formula  space group  system  functional  remark  result
As2 O8 W1  C2/m, monoclinic  tantalum substituting for tungsten  ML-DD-RSH-CAM  further charges may be stable  charge-state transition level (0/1+) referenced to the VBM 1.94 eV
non-crystalline 75.5In2O3–13.2Ga2O3–11.3SnO2 (mol%)  -  -  ML-r²SCAN+rVV10  a learned potential made the glass  formation energy -1.81 eV atom⁻¹